Surrogate-model predictions for real and hypothetical materials.

[ML-r2SCAN] CeIrAu (P-62m, no. 189) (remark: probably metallic, and in good metals electrons carry most of the heat): theoretical minimum κ_L = 0.501 W/(m·K)
[ML-r2SCAN] HfGa5FeSnRh3 (Immm, no. 71): imaginary dielectric function ε_2(633 nm) = 20.7